Estimated by a model fitted to DFT

Calculations on the B2 TbMg(110)/rhombohedral Ge4As2Te7(0001) interface with ML-estimated r2SCAN+rVV10 (remark: this method failed a lab check: work of separation) yield an interfacial work of separation of 1.7 J/m2.

With ML-estimated r2SCAN+rVV10, we obtain for Pm-3n V3Sb(100) on Pbcn W2C(111) an interfacial work of separation of 4.7 J/m2.

Calculations on the perovskite NdGaO3(110)/β-PbF2(111) interface with ML-estimated r2SCAN+rVV10 yield an interfacial work of separation of 1.1 J/m2.

Calculations on Ce(111)/Ti2N(101) (anti-rutile type) with ML-estimated r2SCAN+rVV10 (remark: this method has passed no lab check, and failed one on pairs that react) yield an interfacial work of separation of 2.9 J/m2.

Calculations on the cubic PtP2(100)/orthorhombic BaZnF4(010) interface with ML-estimated r2SCAN+rVV10 yield an interfacial work of separation of 0.4 J/m2.

With ML-estimated r2SCAN+rVV10, we obtain for Cmcm YGe(010) on P4/mmm PdHg(101) an interfacial work of separation of 2.1 J/m2.

With ML-estimated r2SCAN+rVV10, we obtain for P-6m2 LiPd(0001) on P63/mmc TaS2(0001) an interfacial work of separation of 2.8 J/m2.

Calculations on the tetragonal Hf3Te2(001)/tetragonal MnIr(110) interface with ML-estimated r2SCAN+rVV10 yield an interfacial work of separation of 1.6 J/m2.

With ML-estimated r2SCAN+rVV10, we obtain for Zn(0001)/B-terminated MgB2(10−14) (aluminium diboride type) (remark: this method has passed no lab check, and failed one on pairs that react) an interfacial work of separation of 1.4 J/m2.

Calculations on P21/m Ta2Se3(10-1) on P6/mmm YSi2(11-20) with ML-estimated r2SCAN+rVV10 yield an interfacial work of separation of 0.5 J/m2.

With ML-estimated r2SCAN+rVV10, we obtain for the cubic LaPb3(100)/orthorhombic Rb2Se3(010) interface (remark: this method failed a lab check: work of separation) an interfacial work of separation of 1 J/m2.

With ML-estimated r2SCAN+rVV10, we obtain for I41md TaP(001) on P63/mcm Sc5Ge3(0001) an interfacial work of separation of 3.3 J/m2.

Calculations on the scheelite-type SrZnF4(101)/tetragonal ZnCN2(110) interface with ML-estimated r2SCAN+rVV10 yield an interfacial work of separation of 1 J/m2.

With ML-estimated r2SCAN+rVV10, we obtain for the bcc Mo(111)/antifluorite Ir2P(110) interface an interfacial work of separation of 4.8 J/m2.

With ML-estimated r2SCAN+rVV10, we obtain for the cubic Xe(110)/tetragonal InGaSb2(001) [zincblende (100)] interface an interfacial work of separation of 0.1 J/m2.

Calculations on I41/amd TiO2(112) on Fm-3m NaCl(100) with ML-estimated r2SCAN+rVV10 yield an interfacial work of separation of 0.5 J/m2.

With ML-estimated r2SCAN+rVV10, we obtain for the tetragonal Bi2O2Se(103)/tetragonal CuInS2(110) interface an interfacial work of separation of 0.6 J/m2.

With ML-estimated r2SCAN+rVV10, we obtain for the cubic Fe4N(100)/TiO2(112) [I4_1/amd] interface (remark: this method failed a lab check: work of separation) an interfacial work of separation of 2 J/m2.

With ML-estimated r2SCAN+rVV10, we obtain for Au(111)/YTaO4(010) (M′-fergusonite type) (remark: this method failed a lab check: a work of adhesion's change between two substrates) an interfacial work of separation of 0.5 J/m2.

Calculations on the L12 VIr3(110)/cubic BeSe(110) interface with ML-estimated r2SCAN+rVV10 (remark: this method failed a lab check: work of separation) yield an interfacial work of separation of 2.1 J/m2.

Calculations on Fd-3m LaRh2(111) on I-42m V3S(101) with ML-estimated r2SCAN+rVV10 yield an interfacial work of separation of 2.9 J/m2.

Calculations on Fm-3m Pd(100) on Pm-3m RbMnF3(100) with ML-estimated r2SCAN+rVV10 (remark: this method failed a lab check: work of separation) yield an interfacial work of separation of 0.9 J/m2.

With ML-estimated r2SCAN+rVV10, we obtain for the tetragonal WSi2(110)/WC-type ZrTe(10-10) interface an interfacial work of separation of 1.2 J/m2.

With ML-estimated r2SCAN+rVV10, we obtain for the D88 Ti5Si3(10-10)/rhombohedral RbSmSe2(10-14) interface (remark: this method failed a lab check: work of separation) an interfacial work of separation of 1.7 J/m2.